Neural-network predictions (not first-principles results):

β-MoTe2(001) contact on PbFCl-type NdOCl(001)
functional: ML-r2SCAN+rVV10 with HSE06 band edges
remark: this method failed a lab check; 4f levels left out
Schottky barrier to the conduction band: 2.74 eV

tetragonal FePd(100) contact on cubic NaF(100)
functional: ML-r2SCAN+rVV10 with HSE06 band edges
remark: this method failed a lab check
Schottky barrier to the conduction band: 2.85 eV

tetragonal Pd4S(001) contact on rhombohedral RbLuSe2(11-20), lattice match 2
functional: ML-r2SCAN+rVV10 with HSE06 band edges
remark: this method failed a lab check
Schottky barrier to the conduction band: 1.30 eV

I4/mcm Nb5Ge3(211) on F-43m BP(110)
functional: ML-r2SCAN+rVV10 with HSE06 band edges
remark: this method failed a lab check
Schottky barrier to the conduction band: 1.16 eV

hexagonal LaGa2(10-12) contact on tetragonal CdSiAs2(101)
functional: ML-r2SCAN+rVV10 with HSE06 band edges
remark: this method failed a lab check
Schottky barrier to the conduction band: 0.55 eV

orthorhombic TiSi(210) contact on cubic In2O3(100)
functional: ML-r2SCAN+rVV10 with HSE06 band edges
remark: this method failed a lab check
Schottky barrier to the conduction band: -0.38 eV

C15 YRh2(111) contact on rhombohedral NaBiO3(0001)
functional: ML-r2SCAN+rVV10 with HSE06 band edges
remark: this method failed a lab check
Schottky barrier to the conduction band: -0.70 eV

I4/mmm NbPd3(112) on Pnma BeAl2O4(010)
functional: ML-r2SCAN+rVV10 with HSE06 band edges
remark: this method failed a lab check
Schottky barrier to the conduction band: 3.80 eV